# Values estimated by a neural network for materials that may not exist

1L α-In2Se3 (tetrahedral In down) on a Cu(110) electrode by ML-r²SCAN+rVV10 → ideal work of separation (unrelaxed) 0.92 J/m^2
1L MoSSe (S side down) on a VN(100) electrode by ML-r²SCAN+rVV10 → ideal work of separation (unrelaxed) 0.72 J/m^2
monolayer PtS2 on AuAl2(111) by ML-r²SCAN+rVV10 → ideal work of separation (unrelaxed) 1.14 J/m^2
1L WS2 on a Tl(0001) electrode by ML-r²SCAN+rVV10 → ideal work of separation (unrelaxed) 0.44 J/m^2
1L BiOCl on a PtTe electrode by ML-r²SCAN+rVV10 → ideal work of separation (unrelaxed) 0.23 J/m^2
monolayer Bi2Te3 on NiAl(110) by ML-r²SCAN+rVV10 → ideal work of separation (unrelaxed) 1.00 J/m^2
monolayer antimonene on Pb(110) by ML-r²SCAN+rVV10 → ideal work of separation (unrelaxed) 0.45 J/m^2
1L HfSe2 on an Al(100) electrode by ML-r²SCAN+rVV10 → ideal work of separation (unrelaxed) 0.38 J/m^2
1L Bi2Se3 on an As(0001) electrode by ML-r²SCAN+rVV10 → ideal work of separation (unrelaxed) 0.28 J/m^2
1L ZrSe3 on a W(100) electrode by ML-r²SCAN+rVV10 → ideal work of separation (unrelaxed) 4.48 J/m^2
1L GeS on a Pd(110) electrode by ML-r²SCAN+rVV10 → ideal work of separation (unrelaxed) 3.46 J/m^2
monolayer MoTe2 on Au(111) by ML-r²SCAN+rVV10 → ideal work of separation (unrelaxed) 0.77 J/m^2
1L GaTe on a Ni(111) electrode by ML-r²SCAN+rVV10 → ideal work of separation (unrelaxed) 1.14 J/m^2
1L GaTe on a ZrSiSe electrode by ML-r²SCAN+rVV10 → ideal work of separation (unrelaxed) 0.28 J/m^2
1L GaSe on a Ta2Se electrode by ML-r²SCAN+rVV10 → ideal work of separation (unrelaxed) 0.28 J/m^2
1L PbI2 on a Re(0001) electrode by ML-r²SCAN+rVV10 → ideal work of separation (unrelaxed) 0.68 J/m^2
1L ZrSe2 on a Nb(110) electrode by ML-r²SCAN+rVV10 → ideal work of separation (unrelaxed) 2.16 J/m^2
1L MoSe2 on an Ir(111) electrode by ML-r²SCAN+rVV10 → ideal work of separation (unrelaxed) 1.24 J/m^2
1L HfS2 on a HfSiS electrode by ML-r²SCAN+rVV10 → ideal work of separation (unrelaxed) 0.26 J/m^2
1L PdS2 on a Sn(101) electrode by ML-r²SCAN+rVV10 → ideal work of separation (unrelaxed) 0.43 J/m^2
monolayer WSSe (S side down) on Ag(100) by ML-r²SCAN+rVV10 → ideal work of separation (unrelaxed) 0.70 J/m^2
monolayer Bi2Te3 on NiTe2 by ML-r²SCAN+rVV10 → ideal work of separation (unrelaxed) 0.29 J/m^2
monolayer GeS on Ta(110) by ML-r²SCAN+rVV10 → ideal work of separation (unrelaxed) 5.05 J/m^2
monolayer PtS2 on Al(111) by ML-r²SCAN+rVV10 → ideal work of separation (unrelaxed) 0.77 J/m^2
1L GaTe on an IrO2(110) electrode by ML-r²SCAN+rVV10 → ideal work of separation (unrelaxed) 0.65 J/m^2
1L MoS2 on an As(0001) electrode by ML-r²SCAN+rVV10 → ideal work of separation (unrelaxed) 0.28 J/m^2
monolayer phosphorene on IrTe2 by ML-r²SCAN+rVV10 → ideal work of separation (unrelaxed) 0.33 J/m^2
1L GaS on a PdBi2 electrode by ML-r²SCAN+rVV10 → ideal work of separation (unrelaxed) 0.25 J/m^2
1L WS2 on a Hf(10-10) electrode by ML-r²SCAN+rVV10 → ideal work of separation (unrelaxed) 2.38 J/m^2
1L GaTe on a Cd(0001) electrode by ML-r²SCAN+rVV10 → ideal work of separation (unrelaxed) 0.35 J/m^2
1L GeS on a PtTe electrode by ML-r²SCAN+rVV10 → ideal work of separation (unrelaxed) 0.35 J/m^2
1L SnO on a NbS2 electrode by ML-r²SCAN+rVV10 → ideal work of separation (unrelaxed) 0.30 J/m^2